ML estimates for possibly hypothetical materials

With ML-r²SCAN+rVV10, we obtain for Fm-3m Au(110) on Fm-3m Al(110) (remark: this method failed a lab check) an interface separation energy of 2.9 J m-2.

Calculations on CdI2-type PdTe2 (0001) on orthorhombic FeSi2 (110) with ML-r²SCAN+rVV10 (remark: this method failed a lab check) yield an interface separation energy of 1.5 J m-2.

Calculations on orthorhombic CaCl2 (010) on β-SiB3 (100), fit 2 with ML-r²SCAN+rVV10 (remark: this method failed a lab check) yield an interface separation energy of 1.0 J m-2.

With ML-r²SCAN+rVV10, we obtain for orthorhombic CoGe2 (111) on cubic AlP (110) (remark: this method failed a lab check) an interface separation energy of 1.3 J m-2.

With ML-r²SCAN+rVV10, we obtain for I4/mmm Dy2O2Te(103) on Immm RbO(001) (remark: this method failed a lab check) an interface separation energy of 0.3 J m-2.

Calculations on P63/mmc GaS(0001) on I-42d MgSiAs2(001) with ML-r²SCAN+rVV10 (remark: this method failed a lab check) yield an interface separation energy of 0.2 J m-2.

With ML-r²SCAN+rVV10, we obtain for Pnma PtSi(101) on P-6m2 MoP(10-11) (remark: this method failed a lab check) an interface separation energy of 3.1 J m-2.

Calculations on monoclinic Ta2O5 (100) on tetragonal InGaAs2 (001) [zincblende (100)] with ML-r²SCAN+rVV10 (remark: this method failed a lab check) yield an interface separation energy of 0.6 J m-2.

Calculations on monoclinic NbTe2 (20-1) on corundum-type Mg4Nb2O9 (0001) with ML-r²SCAN+rVV10 (remark: this method failed a lab check) yield an interface separation energy of 0.4 J m-2.

With ML-r²SCAN+rVV10, we obtain for rhombohedral Bi (01-12) on orthorhombic BaAu2P4 (001) (remark: this method failed a lab check) an interface separation energy of 0.8 J m-2.

Calculations on CaF2-type NiSi2 (111) on monoclinic InGa3N4 (010) [wurtzite (11-20)] with ML-r²SCAN+rVV10 (remark: this method failed a lab check) yield an interface separation energy of 2.1 J m-2.

Calculations on tetragonal Ti5Si4 (101) on cubic AgCl (110) with ML-r²SCAN+rVV10 (remark: this method failed a lab check) yield an interface separation energy of 2.2 J m-2.

With ML-r²SCAN+rVV10, we obtain for I41md NbAs(001) on Im-3m Nb(100) (remark: this method failed a lab check) an interface separation energy of 4.4 J m-2.

With ML-r²SCAN+rVV10, we obtain for orthorhombic LaInO3 (100) on orthorhombic NiFe2O4 (100) [spinel (110)] (remark: this method failed a lab check) an interface separation energy of 2.8 J m-2.

Calculations on body-centered cubic Mo (110) on hexagonal Tm (10-10), fit 3 with ML-r²SCAN+rVV10 (remark: this method failed a lab check) yield an interface separation energy of 3.4 J m-2.

With ML-r²SCAN+rVV10, we obtain for rhombohedral MgB9N (0001) on tetragonal XeIF7 (001), fit 2 (remark: this method failed a lab check) an interface separation energy of 3.4 J m-2.

With ML-r²SCAN+rVV10, we obtain for cubic Laves phase YRh2 (111) on tetragonal Cu2CdGeSe4 (001) (remark: this method failed a lab check) an interface separation energy of 2.6 J m-2.

With ML-r²SCAN+rVV10, we obtain for P-3m1 Ni2In3(0001) on Ia-3 Ho2O3(110) (remark: this method failed a lab check) an interface separation energy of 1.1 J m-2.

With ML-r²SCAN+rVV10, we obtain for face-centered cubic Th (100) on trigonal CaZn2As2 (10-11) (remark: this method failed a lab check) an interface separation energy of 1.5 J m-2.

With ML-r²SCAN+rVV10, we obtain for cubic Mg2Si (111) on rhombohedral LiRhO2 (0001) (remark: this method failed a lab check) an interface separation energy of 1.5 J m-2.

With ML-r²SCAN+rVV10, we obtain for cubic BAs (110) on orthorhombic CaSO4 (001) (remark: this method failed a lab check) an interface separation energy of 0.2 J m-2.

With ML-r²SCAN+rVV10, we obtain for P63/mmc Hf(10-10) on Pmc21 AlGaN2(010) [wurtzite (10-10)] (remark: this method failed a lab check) an interface separation energy of 3.7 J m-2.

Calculations on hexagonal ScAl3C3 (0001) on orthorhombic ScAlO3 (110) with ML-r²SCAN+rVV10 (remark: this method failed a lab check) yield an interface separation energy of 2.1 J m-2.

With ML-r²SCAN+rVV10, we obtain for orthorhombic Au2O3 (100) on 3C-Ag (111) (remark: this method failed a lab check) an interface separation energy of 2.3 J m-2.